ML-r2SCAN with HSE06 band edges predicts that antisite Sr on the Se sublattice in Sr20Si3Ge2Se10 (Pm) (optimal growth conditions for forming the defect) (remark: further charges may be stable) has an energy of defect formation with the Fermi level at the gap centre of 2.33 eV.

ML-r2SCAN+rVV10 predicts that bilayer Cd(OCs)2 (remark: this method failed a lab check) has a W_sep of 0.350 J/m².

ML-DFT-r2SCAN gives amorphous La94Y6 oxide (remark: a learned potential made the glass) a static k value of 26.0.

ML-DFT-r2SCAN gives LaMn35AlSi23 (Im-3m) an intraband plasma frequency of 1.57 eV.

ML-r2SCAN with HSE06 band edges predicts that As at the Ge position in Ca2Mg2GeSi (P4mm) (remark: further charges may be stable) has an E(-1/0) - E_VBM of 0.71 eV.

ML-DFT-r2SCAN predicts that a PdGa5 contact to β-Ga2O3 (010) has an interface energy E_int of 0.95 J/m².

ML-DFT-r2SCAN gives the (10-1) facet of SrSnYFeO6 (Pc) a surface energy of 1.34 J/m².

ML-DFT-r2SCAN predicts that a RuO2 contact to GaAs (001) has an interface energy E_int of -1.53 J/m².

an ML model of the study of adsorption in HSE06+D4 (starting from r2SCAN+rVV10's structures) predicts that the (103) facet of Ta2SiB2 (I4/mmm) has a CO adsorption energy (HSE06+D4) of -1.55 eV.

ML-r2SCAN+rVV10 gives the (001) facet of Ba2Si (dibarium silicide) (C2/m) a vacuum work function of 2.11 eV.

ML-DFT-r2SCAN predicts that the largely disordered TaAg/HfSiO4 interface (remark: a learned potential made the glass; this method failed a lab check) has an EWF of 4.06 eV.

ML-r2SCAN+rVV10 gives double-layer Ta3CrI6 (remark: this method failed a lab check) a W_sep of 0.258 J/m².